Estimated by a model fitted to DFT

I4/mmm Y2BiO2(001) on I-42d AgAlTe2(101) by ML-predicted r²SCAN+rVV10 (remark: this method failed a lab check: work of separation) → work of interfacial separation 2 J m⁻²
SiO2(110) (I-42d) on orthorhombic Ag2O3(010) by ML-predicted r²SCAN+rVV10 → work of interfacial separation 2 J m⁻²
Pm-3n V3Si(100) on Fm-3m TiN(100) by ML-predicted r²SCAN+rVV10 → work of interfacial separation 2.7 J m⁻²
Pnma IrGe(011) on Pnma FeB(001) by ML-predicted r²SCAN+rVV10 → work of interfacial separation 3 J m⁻²
tetragonal Pt3Ge(101) on cubic YH2(111) by ML-predicted r²SCAN+rVV10 → work of interfacial separation 2.8 J m⁻²
trigonal BaSb2O6(11-20) on trigonal Tm2O2S(01-11) by ML-predicted r²SCAN+rVV10 → work of interfacial separation 1.1 J m⁻²
orthorhombic PtGe(011) on fcc Au(110) by ML-predicted r²SCAN+rVV10 → work of interfacial separation 2.1 J m⁻²
hexagonal GaN(10-10) on antiperovskite K3OI(100) by ML-predicted r²SCAN+rVV10 → work of interfacial separation 1.7 J m⁻²
cubic FeNi3(111) on cubic GeTe(111) by ML-predicted r²SCAN+rVV10 (remark: this method failed a lab check: work of separation) → work of interfacial separation 1.6 J m⁻²
cubic CoAl(100) on cubic BaNbO3(100) by ML-predicted r²SCAN+rVV10 → work of interfacial separation 4.8 J m⁻²
cubic SrHg(110) on hexagonal Ho(10-10) by ML-predicted r²SCAN+rVV10 → work of interfacial separation 1.6 J m⁻²
R-3m RbLuO2(10-14) on P-3m1 SrMg2As2(0001) by ML-predicted r²SCAN+rVV10 → work of interfacial separation 0.8 J m⁻²